Output of a DFT surrogate for possibly hypothetical materials:

Within ML-r2SCAN, In2PbSc [Cmcm] is found to have a ħω_p of 4.69 eV.

Al4Hf3Ge9N20 [P63mc] was studied in ML-r2SCAN, where its hole effective mass mp* equals 2.05 m0.